Estimates for ideal, clean interfaces

Calculations on a HfSi(210)/Pt$_{2}$B(0001) junction with surrogate r²SCAN+rVV10 yield a work of separation of 3.66 J/m². Calculations on a NbGe$_{2}$(10$\bar{1}$0)/ZnTe(110) junction with surrogate r²SCAN+rVV10 (remark: this method failed a lab check: work of separation) yield a work of separation of 1.05 J/m². Calculations on a Ru(0001)/InGaN$_{2}$(110) [wurtzite (10-10)] junction with surrogate r²SCAN+rVV10 (remark: this method failed a lab check: work of separation) yield a work of separation of 2.42 J/m². With surrogate r²SCAN+rVV10, we obtain for an YPt$_{2}$(100)/TaN(10$\bar{1}$1) (P$\bar{6}$m2) junction a work of separation of 3.57 J/m². Calculations on La(111) on MoSi-ended Mo3Si(001) (A15 structure) with surrogate r²SCAN+rVV10 (remark: this method has passed no lab check, and failed one on pairs that react) yield a work of separation of 3.05 J/m². Calculations on a TiSi$_{2}$(010) (Cmcm)/MnPt(001) junction with surrogate r²SCAN+rVV10 yield a work of separation of 3.47 J/m². With surrogate r²SCAN+rVV10, we obtain for B-ended aluminium diboride-type AlB$_{2}$(0001) covered by W(110) (remark: this method has passed no lab check, and failed one on pairs that react) a work of separation of 5.14 J/m². With surrogate r²SCAN+rVV10, we obtain for a BaAu$_{2}$P$_{4}$(001)/GaP(110) junction a work of separation of 1.04 J/m².